Estimates for ideal, clean interfaces

With surrogate r²SCAN+rVV10, we obtain for cubic Mo3Ge (100) on a trigonal ZrTe2 (0001) substrate a work of separation of 1.69 J/m².
With surrogate r²SCAN+rVV10, we obtain for orthorhombic Zn2SnO4 (010) [spinel (110)] on a cubic CsPbBr3 (110) substrate a work of separation of 0.88 J/m².
Calculations on α-W (110) on a rhombohedral CaPtF6 (01-12) substrate with surrogate r²SCAN+rVV10 (remark: this method failed a lab check: work of separation) yield a work of separation of 2.1 J/m².
With surrogate r²SCAN+rVV10, we obtain for triclinic Bi4O7 (100) on a GaSe (0001) [P63/mmc] substrate a work of separation of 0.22 J/m².
Calculations on tetragonal CrO2 (101) on a bcc V (110) substrate with surrogate r²SCAN+rVV10 yield a work of separation of 4.75 J/m².
With surrogate r²SCAN+rVV10, we obtain for hexagonal AuSn (10-11) on a hexagonal TiSe (10-10) substrate a work of separation of 0.85 J/m².
Calculations on Fm-3m YB12(110) on P-4m2 Si3Ge(110) [diamond structure (100)] with surrogate r²SCAN+rVV10 (remark: this method failed a lab check: work of separation) yield a work of separation of 2.45 J/m².
Calculations on cubic HoTe (100) on a cubic AuZn (110) substrate with surrogate r²SCAN+rVV10 yield a work of separation of 1.44 J/m².
Calculations on rhombohedral RbNdO2 (10-14) on a perovskite GdGaO3 (001) substrate with surrogate r²SCAN+rVV10 yield a work of separation of 1.22 J/m².
Calculations on rhombohedral LaCuO3 (01-12) on an antifluorite Rh2P (100) substrate with surrogate r²SCAN+rVV10 yield a work of separation of 4 J/m².
Calculations on cubic LaPd3 (100) on a cubic Si (110) substrate with surrogate r²SCAN+rVV10 (remark: this method failed a lab check: work of separation) yield a work of separation of 3.68 J/m².
With surrogate r²SCAN+rVV10, we obtain for C15 PrMg2 (110) on a bcc Mo (110) substrate a work of separation of 3.06 J/m².
Calculations on L21 Co2FeAl (100) on a monoclinic NdS2 (010) substrate with surrogate r²SCAN+rVV10 (remark: this method failed a lab check: work of separation) yield a work of separation of 2.08 J/m².
Calculations on P-62m Pd2Ge(10-10) on Fd-3m ScNi2(100) with surrogate r²SCAN+rVV10 yield a work of separation of 3.86 J/m².
With surrogate r²SCAN+rVV10, we obtain for RuAl(110) on Ti-ended Ti2AlN(0001) (211 MAX structure) (remark: this method has passed no lab check, and failed one on pairs that react) a work of separation of 5.39 J/m².
Calculations on ZnAl2O4 (001) with a Sc (0001) overlayer with surrogate r²SCAN+rVV10 (remark: this method failed a lab check: a work of adhesion's change between two substrates) yield a work of separation of 1.89 J/m².